Ni4B6Ru3Pt15Rh6 in C2/m, no. 12
functional: ML-r2SCAN meta-GGA
plasma frequency: 3.27 eV

LiZn2Ga in Pmmn, no. 59
functional: ML-r2SCAN meta-GGA
plasma frequency: 6.23 eV

La4Pt3Zn in P-31m, no. 162
functional: ML-r2SCAN meta-GGA
plasma frequency: 3.20 eV

Ca2Hf6CuPtO7 in I4/m, no. 87
functional: ML-r²SCAN+U
plasma frequency: 2.47 eV

GaAl4Ge in I4_1/amd, no. 141
functional: ML-r2SCAN meta-GGA
plasma frequency: 6.62 eV

Ag3IrMg in P-1, no. 2
functional: ML-r2SCAN meta-GGA
plasma frequency: 4.81 eV

Mg4AgIn3 in P4/mmm
functional: ML-r2SCAN meta-GGA
plasma frequency: 8.19 eV

YMo4In2 in R-3m, no. 166
functional: ML-r2SCAN meta-GGA
plasma frequency: 3.50 eV

Ni2PdSn in Fm-3m, no. 225
functional: ML-r2SCAN meta-GGA
plasma frequency: 6.32 eV

Cu5Al2Si in Pbam, no. 55
functional: ML-r2SCAN meta-GGA
plasma frequency: 6.51 eV

Y2Mg7Al3Zn3Ru2 in P-1, no. 2
functional: ML-r²SCAN+rVV10
plasma frequency: 3.10 eV

Ca2FeRu2 in Immm, no. 71
functional: ML-r2SCAN meta-GGA
plasma frequency: 3.87 eV

Ca3NiSbIr13 in R3m, no. 160
functional: ML-r2SCAN meta-GGA
plasma frequency: 2.78 eV

SrMg3Si2 in C2/m
functional: ML-r2SCAN meta-GGA
plasma frequency: 2.36 eV

Ce6Cu3Se4S8 in R3m, no. 160
functional: ML-r2SCAN meta-GGA
plasma frequency: 0.31 eV

Ni3SeS2 in C2/m, no. 12
functional: ML-r2SCAN meta-GGA
plasma frequency: 3.01 eV